Estimates, from a fitted model

ML-estimated Young modulus [GPa]
Pt4Sb8Sn4, 104
V3Ti2C4O, 393
intermetallic AlMoAu, 206
intermetallic Ni3W, 285
titanium hafnium nitride Ti0.5Hf0.5N, 427
Zr0.81Nb0.19C, 434
Ba0.42Ni4Sb6.49Sn5.51, 118
Ti0.43W0.57C, 518